These calculated values have been blurred a little, so none is exact

When the Se<sub>S</sub>–Re<sub>Mo</sub> pair in 2H-MoS<sub>2</sub> is calculated with approximate HSE06, the transition level above valence band (0/-1) is 1.63 eV.

When the H<sub>i</sub>–In<sub>Si</sub> pair in diamond cubic Si (Fd-3m) is calculated with approximate HSE06, the binding energy (positive if they attract) (between neutral defects) is 1.6 eV.